ML-r²SCAN+rVV10 predicts that tetragonal Au2Pd7Lu3 (space group No. 123) has a bulk modulus of 153 GPa.
ML-r²SCAN+rVV10 with HSE06 band edges predicts that RbBr(110) grown on LiF(100) has a valence offset (film less substrate) of 3.04 eV.
ML-r²SCAN+rVV10 gives CoGa3(001) on top of PdTe(10-10) (remark: this method failed a lab check) a work of separation of 1.87 J/m².
ML-HSE gives monoclinic Y2GeSe4 (space group No. 12) an electronic permittivity of 8.5.
ML-r²SCAN predicts that a film of largely disordered Sr3Nb on amorphous HfO2 (remark: a learned potential made the glass) has a unrelaxed work of separation of 3.09 J/m².
ML-r²SCAN predicts that orthorhombic Y9Ge6TeSe2 (space group No. 71) has a formation energy of -1.34 eV/atom.
ML-r²SCAN predicts that hexagonal IrSc3Lu3Se2 (space group No. 187) has a formation energy of -1.11 eV/atom.
ML-r²SCAN with HSE06 band edges predicts that PdCu deposited on SiGe(100) (remark: this method failed a lab check) has an electron barrier of 0.72 eV.
ML-r²SCAN gives the (001) monoclinic Mn2La2C2N surface (space group No. 12) a surface energy of 1.10 J/m2.
ML-r²SCAN predicts that Rh2Ge deposited on CdTe(001) has an interface energy of 0.93 J/m².
ML-r²SCAN predicts that tetragonal Fe2Ti3Se2S6 (space group No. 119) has a plasma frequency of 1.19 eV.
ML-r²SCAN gives the (021) triclinic Ta4ThHfKC4N15 surface (space group No. 2) an ionization energy of 5.15 eV.
ML-PBEsol+U gives tetragonal magnesium difluoride (MgF2) (space group No. 136) a static dielectric constant of 5.38.
ML-r²SCAN predicts that tetragonal Ru3Pd3V3La2C (space group No. 83) has a shear modulus of 56 GPa.
ML-r²SCAN+rVV10 gives monoclinic Y3La2SrTe6 (space group No. 10) a plasma frequency of 3.97 eV.
ML-r²SCAN gives trigonal Ta4TeSe7S (space group No. 156) a formation energy of -0.86 eV/atom.
an ML model of a learned potential predicts that amorphous Si46Al34Y20 oxynitride with 29% N has a density of 3.35 g/cm³.
ML-r²SCAN predicts that the (101) orthorhombic RhBa6 surface (space group No. 62) has a work function of 2.30 eV.
ML-r²SCAN gives tetragonal Ga4ZnIr5 (space group No. 123) a plasma frequency of 4.95 eV.
ML-r²SCAN predicts that PtZn on GaSb(110) has an interface energy of 0.58 J/m².
ML-r²SCAN+rVV10 predicts that the (112) tetragonal Al5Mn6Si6 surface (space group No. 139) has a surface energy of 2.19 J/m2.
an ML model of a learned potential gives amorphous As44Ta40Al13Y3 oxynitride with 22% N a density of 5.48 g/cm³.
ML-r²SCAN gives Ag7SeS3 (space group Fmm2) a plasma frequency of 2.14 eV.
ML-r²SCAN+rVV10 gives the (010) monoclinic Au2Ba2Sb surface (space group No. 12) a work function of 3.04 eV.
ML-r²SCAN+rVV10 predicts that amorphous 92.3P2O5–7.7GeO2 (mol%) (remark: a learned potential made the glass) has a Young's modulus of 55 GPa.
ML-HSE06 with spin–orbit coupling predicts that the junction between InGaP (In content 12.5%) and GaAs, coherently strained to (001)-oriented InAs (remark: this method failed a lab check) has a hole barrier from the first layer into the second of -0.21 eV.
ML-r²SCAN gives the (110) orthorhombic In5Pd3 surface (space group No. 65) a work function of 4.27 eV.
ML-HSE predicts that PuSb2(NbSb4) (space group P-1) has a predicted band gap of 0.00 eV.
ML-r²SCAN+U predicts that tetragonal RhTaSr2O6 (space group No. 87) has a mean electron effective mass of 0.51 m_e.
ML-r²SCAN gives IrSi3 on amorphous ZrO2 (remark: a learned potential made the glass; this method failed a lab check) an effective work function of 3.85 eV.
ML-HSE predicts that Ba3SrTi12Bi8O40 (space group C2) has a predicted band gap of 3.75 eV.
ML-HSEsol predicts that monoclinic C2H6CuISe (space group No. 14) (remark: without LO-TO splitting) has a highest zone-center phonon frequency of 3070 cm-1.